Rough figures, taken from calculations and perturbed at random.

The predicted metastable donor level (0/+) below Ec for the hafnium–potassium complex (Hf_Si–K_i) in α-quartz SiO2 (P3_221, #154) (remark: the host may rearrange around Hf_Si–K_i(0)), using approximate HSE06 hybrid DFT, is about 1.44 eV.
For the aluminum–nitrogen complex (Al_Zr–N_O) in ordered Hf0.5Zr0.5O2 (Pc, #7, long-range-ordered alloy), the approximate HSE06 hybrid DFT metastable triple donor level (2+/3+) below Ec is about 3.1 eV.
[approximate HSE06 hybrid DFT] The metastable donor level (0/+) below Ec for Hf on In's site next to a vacancy of In in InGaZnO4 (P2/m, an ordered alloy) (remark: the host may rearrange around Hf_In–v_In(+1); Hf_In–v_In can rearrange into a lower defect) is 1.53 eV.
For a system consisting of Al on Zr's site next to C on O's site in monoclinic ZrO2 (P21/c), the approximate HSE06 hybrid DFT metastable triple acceptor level (3-/2-) below Ec is about 1.6 eV.
For the aluminum–aluminum complex (Al_Zr–Al_Zr) in monoclinic ZrO2 (P2_1/c, #14), the approximate HSE06 hybrid DFT metastable acceptor level (-/0) below Ec is about 2.4 eV.
